Estimated by a model fitted to DFT

* film of B2 NdHg(111) on hexagonal Ti₂GaC(0001): ML-r²SCAN+rVV10 W_sep 3.01 J/m^2